Machine-learning estimates, not calculations

Compound & Symmetry & Case & Theory & Result \\
\hline
monoclinic HfO2 & P21/c & Nb on the Hf site beside a Be_Hf substitution & ML-HSE06 & energy released by the reaction Be_Hf(0) + Nb_Hf(+1) → Be_Hf–Nb_Hf(+1) 0.37 eV \\
rhombohedral LaAlO3 & - & complex of substitutional Cd on the La sublattice and interstitial F & surrogate HSE06 & Fermi-level-dependent binding energy at mid-gap 0.12 eV \\
alpha-quartz SiO2 & - & vacancy on the Si sublattice paired with C on the O sublattice at nearest-neighbour distance & ML-predicted HSE06 & charge-neutral pair binding energy 6.77 eV \\
zinc-blende GaAs & - & one Li atom in place of a host Ga atom paired with the Na interstitial at nearest-neighbour distance & ML-HSE06 & association energy for Li_Ga(-2) + Na_i(+1) → Li_Ga–Na_i(-1) 0.89 eV \\
sinoite (Si2N2O) & - & Sn_Si-V_Si pair & ML-estimated HSE06 & binding energy of the pair in charge state -1 1.38 eV \\
zinc-blende GaSb & - & Sr on Ga's site next to interstitial H & estimated HSE06 & binding energy (positive if they attract) (Fermi level at the valence band's top) 0.61 eV \\
silicon & - & substitutional Se on the Si sublattice paired with a Co atom at an interstitial site & estimated HSE06 & complex binding energy, Se_Si(0) + Co_i(+1) → Se_Si–Co_i(+1) 0.56 eV \\
4H-SiC & - & complex of Al on the C site and Sn on the Si site & ML-predicted HSE06 & pair binding energy (Al_C(0) + Sn_Si(0) → Al_C–Sn_Si(0)) 0.13 eV \\
alpha-GaN & - & interstitial H atom with the Re_Ga substitutional defect as its nearest neighbour & surrogate HSE06 & binding energy of the neutral pair 1.72 eV \\
germanium & - & Si atom occupying a Ge site paired with Te replacing a Ge atom & ML-predicted HSE06 & binding energy (Fermi level at mid-gap) -0.08 eV \\
cubic Sc2O3 & - & complex of S at an O site and Sb at a Sc site & surrogate HSE06 & binding energy of the pair in charge state +2 0.65 eV \\
MgO & Fm-3m & single B atom replacing Mg as a nearest neighbour of a single F interstitial & ML-HSE06 & reaction energy gain for B_Mg(+1) + F_i(0) → B_Mg–F_i(+1) 1.24 eV \\
zinc-blende GaP & - & Sn on Ga's site next to Sn on Ga's site & surrogate HSE06 & equilibrium binding energy at the valence band's top -0.34 eV \\
β-Ga2O3 & - & nearest-neighbour pair of Ag at a site normally held by Ga and a vacancy on the O sublattice & surrogate HSE06 & stabilization energy of the pair in Ag_Ga(-1) + v_O(+2) → Ag_Ga–v_O(+1) 1.87 eV \\
cubic Y2O3 & Ia-3 & Be on the Y sublattice with a single Hf atom replacing Y as its nearest neighbour & ML-predicted HSE06 & fixed-charge binding energy (q = +2) 0.11 eV \\
bulk 2H-MoS2 & - & extra Be atom between lattice sites paired with F substituting for S at nearest-neighbour distance & ML-predicted HSE06 & binding energy (positive if they attract) (F_S(0) + Be_i(+1) → F_S–Be_i(+1)) 1.29 eV \\